These calculated values have been blurred a little, so none is exact.

In the approximate r2SCAN+rVV10 with HSE06 band edges description of WSeS on ZrS2, the Ec(WSeS) - Ec(ZrS2) is 1.14 eV.
Here the energy at the substitutional site in the sixth Si atomic layer relative to the main interface site for nitrogen occupying Ge or Si lattice sites at the interface of Si0.5Ge0.5 on (001)-oriented silicon (1.69×10¹⁴ atoms/cm²) (remark: another sort of site lies lower; the alloy is an ordered stand-in) is given by approximate r²SCAN as about 0.20 eV.
The approximate r²SCAN number for the Eb ((Li(Ga)-Li(Ga))[-] formed from Li(Ga)[-] + Li(Ga)[0], energy cost of separating the pair) of Li on Ga's site next to Li on Ga's site in wurtzite GaN (P63mc) (remark: the host may rearrange around Li_Ga–Li_Ga(-1)) is 0.71 eV.
The approximate r²SCAN result for the E(solute at interface) − E(solute in bulk GaAs) of the Si-for-Ga or Si-for-In substitution at the heterointerface of In0.25Ga0.75As on (001)-oriented GaAs (1.56×10¹⁴ atoms/cm²) is -0.04 eV.
In approximate HSE06, the Eb (neutral defects, energy cost of separating the pair) associated with a pair made of beryllium incorporated on the gallium sublattice and beryllium incorporated on the gallium sublattice in hexagonal GaN is about 0.1 eV.
Next is Sb incorporated on the N sublattice at the Al0.25Ga0.75N-on-GaN(0001) interface (0.71×10¹⁴ atoms/cm²), where approximate r²SCAN puts the band offset shift (Al0.25Ga0.75N − GaN) at about -0.1 eV.
This section concerns N migration by the interstitial mechanism in BeO (P63mc, wurtzite, charge -3), whose three-dimensional migration energy in approximate HSE06 is about 2.90 eV.
The approximate r2SCAN+rVV10 with HSE06 band edges number for the Ev(LiO) - Ev(Si) of LiO (11-20) [P63/mmc] grown on Si (110) [Fd-3m] is -3.18 eV.
Using approximate HSE06, we find that the barrier to migration in the [1 0 1] direction for interstitial arsenic diffusion in monoclinic HfO2 (charge state +3) is 3.20 eV.
Density functional theory with approximate r²SCAN puts the diffusion activation energy for the gold–vacancy pair moving on the platinum sublattice in fcc Pt at about 2.10 eV.
For the SnSe/SnSe2 vdW heterojunction (remark: unreliable, as it has next to no gap; this method failed a lab check: barrier for holes), the Ev(SnSe2) - Ev(SnSe) expected from approximate r2SCAN+rVV10 with HSE06 band edges is about -1.17 eV.
